Values estimated by a neural network for materials that may not exist:

compound, space group, case, method, remark, result
GeS2, P42/nmc, Sb on Ge's site, ML-r2SCAN+rVV10 with HSE06 band edges, further charges may be stable, trap level Et − Ev (0/-) 1.35 eV
Cs3Sn2Te4Br3, Imm2, -, ML-r2SCAN+rVV10, -, estimated band gap 1.02 eV
BaTiO3, P4mm, Gd(Ti) center, "an ML model of the study of a defect (r2SCAN, against HSE06's band edges)", further charges may be stable, ΔHf of the defect at EF = E_VBM + Eg/2 in its most favorable growth limit 0.54 eV
PbTiO3/LaAlO3 on SrTiO3(001), -, -, an ML model of a dielectric-dependent hybrid+SOC, this method failed a lab check, conduction band offset (LaAlO3 relative to PbTiO3) 1.91 eV
amorphous Al52Si35Cu13 oxide, -, -, ML-r²SCAN, a learned potential made the glass, εs 6.90
A-type Dy2O3, -, N(O) center, ML-HSE06, further charges may be stable; 4f levels left out, trap level Et − Ev (0/-) 2.06 eV
Fe3Pd12Zn, P4/nbm, (211) surface, ML-r²SCAN, -, E_vac − EF 4.73 eV
"non-crystalline S-Ge-Te (16 at.% Ge and 9 at.% Te, balance S)", -, -, ML-r2SCAN+D3, a learned potential made the glass, estimated bandgap without tail states 2.04 eV
β-Al1.5In0.25Ga0.25O3/β-Al0.5In0.25Ga1.25O3 interface on β-Al0.5In0.25Ga1.25O3(001), -, -, an ML model of a dielectric-dependent hybrid+SOC, this method failed a lab check, valence band offset (β-Al1.5In0.25Ga0.25O3 relative to β-Al0.5In0.25Ga1.25O3) -0.35 eV
Fe3Pb7Hg2, C2/m, (60-1) surface, ML-r²SCAN, -, specific surface energy 0.38 J/m²
BiNO4, C2/c, (24-1) surface, ML-r2SCAN+rVV10, -, specific surface energy 0.43 J/m²
CsSb2O6, Fd-3m, (1 0 0) surface, ML-r²SCAN, -, specific surface energy 0.69 J/m²
BaAlHfN3, C2/c, -, ML-r2SCAN+rVV10, -, estimated band gap 2.19 eV
I4/mmm TiH2(101) on P42/mmc PtS(101), -, -, ML-r2SCAN+rVV10 with HSE06 band edges, this method failed a lab check, electron injection barrier 0.71 eV
Hf4S(PO4)6, R-3, -, ML-r2SCAN+U, -, modulus of rigidity 42.0 GPa
diamond (100)–PdBi2 interface, -, -, ML-r2SCAN with HSE06 band edges, this method failed a lab check, electron injection barrier 4.33 eV
BaLa17Nd6O36, P1, -, ML-r²SCAN, -, bulk modulus B0 117 GPa
amorphous Al60Nb31B9 oxide, -, -, ML-r2SCAN with HSE06's shift, a learned potential made the glass; this method failed a lab check, estimated E_Tauc 4.41 eV
ML PtS2 in contact with Cu3Au (111), -, -, ML-r2SCAN+rVV10, -, work per unit area to rigidly separate the interface 1.12 J/m²
double-layer Nb2NiS6, -, -, ML-r2SCAN+rVV10, this method failed a lab check, work of adhesion (Wad) 0.340 J/m²
amorphous As49Se28Si23, -, -, ML-r2SCAN+rVV10, a learned potential made the glass, formation energy relative to the pure elements -0.08 eV per atom
ML ZrS2 in contact with Au (111), -, -, ML-r2SCAN+rVV10, -, work per unit area to rigidly separate the interface 0.62 J/m²
Sr2PtI2, R3, -, ML-r2SCAN+rVV10, -, hole mass 3.4 mₑ
SrB2O4, Pbcn, Ni(Sr) center, ML-r2SCAN with HSE06 band edges, further charges may be stable, trap level Et − Ev (+/0) 0.92 eV